About these data: all values are estimated by a machine-learned model of the named method and are neither calculated nor measured. Some random noise has been added.

For the neutral complex binding energy for one Sr atom in place of a host Ga atom in the first coordination shell of one Nb atom in an interstitial position in GaP, the ML-HSE06 value is 2.3 eV.
In the case of the first-neighbour pair formed by O at an interstitial site and an extra Zr atom between lattice sites in rutile GeO2, the defect-pair binding energy (all species neutral, positive for attraction) from ML-HSE06 is 3.8 eV.
In the case of Li at an interstitial site directly beside interstitial B in zinc-blende ZnSe (remark: all defects neutral), the binding energy from ML-HSE06 is 1.0 eV.
Within ML-HSE06, the neutral binding energy (referenced to the two isolated neutral defects, positive if pairing is favoured) for the nearest-neighbour pair of the vanadium-on-Al substitution and interstitial S in Al2O3 (R-3c) comes to 5.0 eV.
For reference, the ML-HSE06 association energy (energy released on pairing, with all species neutral) for zinc-blende InP with substitutional Na on the In site sitting right next to one Mo atom in an interstitial position is 2.59 eV.
Within the ML-HSE06 approximation, the pair dissociation energy (energy needed to split the neutral pair into isolated neutral defects) for interstitial H as a nearest neighbour of Bi substituting for O in SnO takes the value about 0.3 eV.
With ML-HSE06, the binding energy (drop in energy from two distant neutral defects to one neutral pair) for the first-neighbour pair formed by the Cu_i defect and substitutional Bi on the Sc site in bixbyite Sc2O3 is 1.6 eV.
For a complex of the H_O substitutional defect and the W interstitial at nearest-neighbour separation in rutile TiO2, the ML-HSE06 binding energy (separated minus paired, all defects neutral) is 2.1 eV.
The neutral-pair binding energy for Hf on the Ti sublattice with Ru at a site normally held by Ti as its nearest neighbour in TiO2 (I41/amd), according to ML-HSE06, is 0.38 eV.
Q: What is the ML-HSE06 binding energy (neutral pair relative to its separate neutral parts, positive if bound) for Cl at a site normally held by C with the vanadium interstitial as its nearest neighbour in 3C-SiC? A: about 0.97 eV.
For the pair dissociation energy (energy needed to split the neutral pair into isolated neutral defects) of vanadium on the Sn sublattice and one Na atom in an interstitial position on neighbouring sites in SnO2, ML-HSE06 yields about 0.77 eV.
Question: For the centre in TiO2 (I41/amd) resulting from the capture of a single Mo interstitial by the V_Ti defect, what is the binding energy (drop in energy from two distant neutral defects to one neutral pair) in ML-HSE06? Answer: 9.2 eV.
The neutral-state binding energy obtained with ML-HSE06 for the F_i defect as a nearest neighbour of F occupying one O site in bixbyite Y2O3 is 4.1 eV.
The ML-HSE06 association energy (energy released on pairing, with all species neutral) for Y on the B sublattice and Nb on the B sublattice on neighbouring sites in zinc-blende BAs is 1.4 eV.
